Surrogate-model predictions

* cubic TbHg(110)/B2 PrHg(100) junction: ML-r²SCAN+rVV10 ideal work of separation (W_sep) 2.4 J m⁻²
* thortveitite-type yttrium disilicate (111)–platinum(001) interface: ML-r²SCAN+rVV10 (remark: this method failed a lab check: a work of adhesion's change between two substrates) separation work 1.04 J m⁻²
* Ta(110) on V2C(110) (ζ-Fe2N structure): ML-r²SCAN+rVV10 (remark: this method has passed no lab check, and failed one on pairs that react) separation work 4.71 J m⁻²
* orthorhombic SrCaGe(001)/cubic cadmium sulfide (111)A junction: ML-r²SCAN+rVV10 ideal work of separation (W_sep) 1.44 J m⁻²
* P63/mmc VP(10-10) on Immm V3B4(110): ML-r²SCAN+rVV10 ideal work of separation (W_sep) 3 J m⁻²
* corundum-type Mg4Nb2O9(0001)/silica(101) (I-42d) junction: ML-r²SCAN+rVV10 ideal work of separation (W_sep) 1.34 J m⁻²
* face-centered cubic platinum(100)/hexagonal tungsten mononitride (0001) junction: ML-r²SCAN+rVV10 ideal work of separation (W_sep) 6.28 J m⁻²
* rhombohedral LiRhO2(10-14)/tetragonal Cu2CdSiTe4(001) junction: ML-r²SCAN+rVV10 ideal work of separation (W_sep) 0.91 J m⁻²
* P63/mmc Ta2GaC(0001) on P63mc MgTe(11-20): ML-r²SCAN+rVV10 (remark: this method failed a lab check: work of separation) ideal work of separation (W_sep) 1.73 J m⁻²
* Fd-3m LaMg2(111) on Fm-3m TaC(100): ML-r²SCAN+rVV10 ideal work of separation (W_sep) 2.12 J m⁻²
* bcc chromium(111)/L12 ScRh3(111) junction: ML-r²SCAN+rVV10 ideal work of separation (W_sep) 4.02 J m⁻²
* cubic Laves phase PrMg2(100)/cubic iridium(100) junction: ML-r²SCAN+rVV10 ideal work of separation (W_sep) 4.4 J m⁻²
* P63/mmc MnBi(10-10) on P63/mmc Ru(0001): ML-r²SCAN+rVV10 ideal work of separation (W_sep) 2.62 J m⁻²
* cubic ZrIr3(100)/B32 LiGa(100) junction: ML-r²SCAN+rVV10 ideal work of separation (W_sep) 3.95 J m⁻²
* orthorhombic YGe(111)/cubic gallium phosphide (110) junction: ML-r²SCAN+rVV10 (remark: this method failed a lab check: work of separation) ideal work of separation (W_sep) 1.39 J m⁻²
* hexagonal scandium diboride (10-11)/hexagonal Pd2Ge(11-21) junction: ML-r²SCAN+rVV10 ideal work of separation (W_sep) 2.67 J m⁻²
* cubic Pd3Sn(110)/tetragonal V3B2(100) junction: ML-r²SCAN+rVV10 ideal work of separation (W_sep) 4.54 J m⁻²
* hexagonal close-packed lutetium(10-11)/hexagonal magnesium diboride (0001) junction: ML-r²SCAN+rVV10 ideal work of separation (W_sep) 5.25 J m⁻²
* hexagonal YCu5(0001)/face-centered cubic silver(100) junction: ML-r²SCAN+rVV10 ideal work of separation (W_sep) 2.54 J m⁻²
* P-6m2 WC(11-20) on P63/mmc TiSe(10-10): ML-r²SCAN+rVV10 ideal work of separation (W_sep) 2.93 J m⁻²
* hexagonal Mo2GaC(0001)/tetragonal VNi3(112) junction: ML-r²SCAN+rVV10 ideal work of separation (W_sep) 5.54 J m⁻²
* cubic calcium telluride (100)/orthorhombic SrCaSn(100) junction: ML-r²SCAN+rVV10 ideal work of separation (W_sep) 0.51 J m⁻²
* hexagonal hafnium(10-11)/body-centered cubic vanadium(100) junction: ML-r²SCAN+rVV10 ideal work of separation (W_sep) 4.16 J m⁻²
* anti-anatase-type dimolybdenum nitride (001)–tin(100) interface: ML-r²SCAN+rVV10 (remark: this method has passed no lab check, and failed one on pairs that react) separation work 2.12 J m⁻²
* cubic aluminum phosphide (110)/cubic zinc aluminate (110) junction: ML-r²SCAN+rVV10 ideal work of separation (W_sep) 1.83 J m⁻²
* tetragonal ditungsten boride (211)/tetragonal PrSF(001) junction: ML-r²SCAN+rVV10 (remark: this method failed a lab check: work of separation) ideal work of separation (W_sep) 1.91 J m⁻²
* α-GaF3(0001)/monoclinic ditellurium pentoxide (10-1) junction: ML-r²SCAN+rVV10 ideal work of separation (W_sep) 1.15 J m⁻²
* WC-type zirconium monotelluride (10-10)/tetragonal Bi2OS2(001) junction: ML-r²SCAN+rVV10 (remark: this method failed a lab check: work of separation) ideal work of separation (W_sep) 0.37 J m⁻²
* face-centered cubic rhodium(111)/β-Ta2N(11-2-1) junction: ML-r²SCAN+rVV10 ideal work of separation (W_sep) 5.21 J m⁻²
* face-centered cubic rhodium(100)/monoclinic cobalt monogermanide (100) junction: ML-r²SCAN+rVV10 ideal work of separation (W_sep) 3.95 J m⁻²
* Co2Si-type dinickel germanide (001)/kesterite-type CZTS(001) junction: ML-r²SCAN+rVV10 (remark: this method failed a lab check: work of separation) ideal work of separation (W_sep) 2.09 J m⁻²
* Fddd RuAl2(111) on P42/mmc PtS(110): ML-r²SCAN+rVV10 ideal work of separation (W_sep) 2.64 J m⁻²